Approximate values from a learned model for possibly hypothetical materials (not simulated directly):

ML-r²SCAN run on V3Rh4Al (space group P63/mcm) finished: ωp = 2.59 eV
ML-r²SCAN with HSE06's shift run on 76HfO2-19.8ZrO2-4.2Y2O3 glass (mol%) (remark: a learned potential made the glass; this method failed a lab check) finished: predicted Tauc gap energy ET = 5.34 eV
ML-r²SCAN run on tungsten containing dissolved tantalum at 600 kelvin finished: free energy of grain boundary segregation = -0.22 eV
ML-r²SCAN+rVV10 with HSE06 band edges run on R-3m Bi4Se3(0001) on P63mc ZnO(10-10) (remark: this method failed a lab check) finished: n-type barrier height = 0.47 eV
ML-GGA-PBEsol run on Mg4Ge3H2 (space group I4/mmm) finished: bulk modulus B = 53 GPa
ML-r²SCAN run on LaCuZn3 (space group Cmcm) finished: ρ(300 K) = 49 μΩ-cm
ML-r²SCAN run on Ti (space group P63/mmc), dilute Si impurity finished: solution enthalpy referenced to the pure solute element = -1.37 eV
ML-HSE run on Hg2CoPtO6 (space group P-1) finished: predicted VBM–CBM gap = 0.51 eV